Within ML-HSE06, amorphous Se0.57Ge0.31Al0.12 (remark: a learned potential made the glass) is found to have an estimated gap without tail states of 2.27 eV. Within ML-r²SCAN+D3, amorphous Ge25Sb8Te60S7 (remark: a learned potential made the glass) is found to have an estimated gap without tail states of 0.99 eV. amorphous Mg0.45Ti0.37Si0.18O1.55 was studied in ML-HSE06 (remark: a learned potential made the glass), where its estimated gap with tail states equals 4.40 eV. Within ML-r2SCAN, amorphous Ge58Al29Ta13 oxide (remark: a learned potential made the glass) is found to have an estimated gap with tail states of 3.73 eV. amorphous As14Ge46Se40 was studied in ML-HSE06 (remark: a learned potential made the glass), where its estimated gap without tail states equals 1.68 eV. amorphous Se0.74Ge0.2Si0.06 was studied in ML-HSE06 (remark: a learned potential made the glass), where its estimated gap without tail states equals 2.44 eV. amorphous Se77Al13Pr10 oxynitride with 7% N was studied in ML-r2SCAN (remark: a learned potential made the glass), where its estimated gap with tail states equals 2.94 eV. amorphous silicon titanium oxynitride (Ti/(Si+Ti) = 0.44, N/(N+O) = 0.39) was studied in ML-HSE06 (remark: a learned potential made the glass), where its estimated gap with tail states equals 2.89 eV. amorphous Se-As (10 at.% As, balance Se) was studied in ML-HSE06 (remark: a learned potential made the glass), where its estimated gap without tail states equals 2.18 eV. Within ML-HSE06, amorphous Ti0.57Si0.43Ox (remark: a learned potential made the glass) is found to have an estimated gap with tail states of 4.31 eV. amorphous S0.33As0.24Se0.22Ga0.15Ge0.06 was studied in ML-r²SCAN+D3 (remark: a learned potential made the glass), where its estimated gap without tail states equals 1.75 eV. Within ML-r²SCAN+D3, amorphous Te0.65Ga0.18Se0.17 (remark: a learned potential made the glass) is found to have an estimated gap without tail states of 0.98 eV. amorphous Ge0.53Sb0.33Te0.14 was studied in ML-r²SCAN+D3 (remark: a learned potential made the glass), where its estimated gap without tail states equals 1.05 eV. Within ML-r2SCAN, amorphous Si47Y24Al20Ti9 oxynitride with 30% N (remark: a learned potential made the glass) is found to have an estimated gap with tail states of 2.52 eV. Within ML-r2SCAN, amorphous Si84Sc16 oxide (remark: a learned potential made the glass) is found to have an estimated gap with tail states of 4.58 eV. Within ML-HSE06, amorphous yttrium silicon oxynitride (Si/(Y+Si) = 0.47, N/(N+O) = 0.36) (remark: a learned potential made the glass) is found to have an estimated gap with tail states of 4.21 eV.